{"compound": "Rh2ZnIn2", "space_group": "P4/mbm", "method": "ML-r²SCAN", "plasma frequency [eV]": 4.78}
{"compound": "Pt", "system": "Cr in dilute solid solution", "method": "ML-r²SCAN", "heat of solution from its element [eV]": -1.54}
{"compound": "ML HfSe2/Al(100)", "method": "ML-r²SCAN+rVV10 with HSE06 band edges", "remark": "this method failed a lab check", "electron barrier [eV]": 0.26}
{"compound": "CdGa2S4", "space_group": "Imma", "method": "ML-r²SCAN", "shear modulus [GPa]": 28.9}
{"compound": "Cu6Ni5Pb3O16", "space_group": "Immm", "method": "ML-r²SCAN", "plasma frequency [eV]": 1.21}
{"compound": "CuSbMo3O11", "space_group": "C2/c", "system": "Ir atom occupying a Mo lattice site (Ir_Mo)", "method": "ML-HSE06", "remark": "further charges may be stable", "transition level above valence band (+1/0) [eV]": 0.16}
{"compound": "BaZnSb2O5", "space_group": "P-1", "method": "ML-HSE06", "estimated band gap [eV]": 3.64}
{"compound": "Ti8Zn2C3N3", "space_group": "P-3m1", "method": "ML-r²SCAN", "bulk modulus [GPa]": 188}
{"compound": "SrCa6Al6Se16", "space_group": "P212121", "method": "ML-r²SCAN", "hole mass [m_e]": 2.98}
{"compound": "Ba3Ra9Bi8O24", "space_group": "C2/c", "method": "ML-r²SCAN", "hole mass [m_e]": 1.60}
{"compound": "orthorhombic K2PtS2(011)/tetragonal CuGaTe2(103)", "method": "ML-r²SCAN+rVV10 with HSE06 band edges", "valence offset (film less substrate) [eV]": -0.46}
{"compound": "BaCa2LaTe4", "space_group": "P2/m", "method": "ML-r²SCAN+rVV10", "shear modulus [GPa]": 24.8}
{"compound": "Y2Mn3PdSi4", "space_group": "P-4m2", "method": "ML-r²SCAN", "shear modulus [GPa]": 72}
{"compound": "La2InTa2NbO12", "space_group": "C2/c", "method": "ML-HSEsol", "electronic permittivity": 4.19}
{"compound": "a-HfO2/AuNi interface, with 2 interfacial O atoms per nm²", "method": "ML-r²SCAN", "remark": "a learned potential made the glass", "unrelaxed work of separation [J/m²]": 1.88}
{"compound": "Ti5In", "space_group": "P-62m", "system": "Ti and In on each other's sites, charge: 0", "method": "ML-r²SCAN", "energy to exchange two nearby atoms [eV]": 0.75}
{"compound": "amorphous Al51B49 oxynitride with 31% N", "method": "ML-r²SCAN+rVV10", "remark": "a learned potential made the glass", "formation energy [eV/atom]": -2.28}
{"compound": "a-(B2O3)0.439(HfO2)0.561", "method": "ML-r²SCAN+rVV10", "remark": "a learned potential made the glass", "density [g/cm³]": 5.30}
{"compound": "LaOF", "space_group": "R-3m", "system": "V on La's site", "method": "ML-DD-RSH-CAM", "remark": "further charges may be stable", "transition level above valence band (0/-1) [eV]": 4.89}
{"compound": "AlFe25O29", "space_group": "I212121", "method": "ML-r²SCAN+U", "bulk modulus [GPa]": 174}
{"compound": "Nb4N5 contact on diamond(100)", "method": "ML-r²SCAN with HSE06 band edges", "remark": "this method failed a lab check", "electron barrier [eV]": 4.26}
{"compound": "selenium in cobalt at 600 K", "method": "ML-r²SCAN", "free energy of segregation to grain boundaries [eV]": -0.79}
{"compound": "amorphous Si71B29 oxynitride with 11% N", "method": "ML-r²SCAN with HSE06's shift", "remark": "a learned potential made the glass; this method failed a lab check", "estimated Tauc gap [eV]": 6.35}
{"compound": "a-HfO2/crystalline Re3WC4 interface, with 2 interfacial O atoms per nm²", "method": "ML-r²SCAN", "remark": "a learned potential made the glass", "unrelaxed work of separation [J/m²]": 2.69}
{"compound": "WSe2F2", "space_group": "Fmm2", "method": "ML-r²SCAN+rVV10", "bulk modulus [GPa]": 35.1}
{"compound": "CsErSiS4", "space_group": "P212121", "method": "ML-r²SCAN and r²SCAN+rVV10", "electronic permittivity": 4.27}
{"compound": "Tl2Cu2PuSe4", "space_group": "C2/m", "system": "(40-3) surface", "method": "ML-r²SCAN+rVV10", "surface energy [J/m²]": 0.45}
{"compound": "KC6O3NH2Ta2", "space_group": "P-1", "system": "K_i diffusion, ion charge: 1, path: the easiest", "method": "ML-HSE06 on a learned potential's paths", "migration barrier [eV]": 0.76}
{"compound": "KLiO", "space_group": "P4/nmm", "system": "(101) surface, from the bulk band edges", "method": "ML-HSE06", "ionization potential [eV]": 3.07}
{"compound": "Ba5Al5Sn", "space_group": "P-6m2", "method": "ML-r²SCAN", "bulk modulus [GPa]": 31.9}
{"compound": "Ba3Y2O6", "space_group": "I4/mmm", "system": "La atom occupying an Y lattice site (La_Y)", "method": "an ML model of the study of a defect (r²SCAN, against HSE06's band edges)", "remark": "further charges may be stable", "defect's formation energy in mid-gap, under the growth that favours it [eV]": 0.21}
{"compound": "LaCu5Ir6", "space_group": "Immm", "method": "ML-r²SCAN", "energy of formation [eV per atom]": -0.06}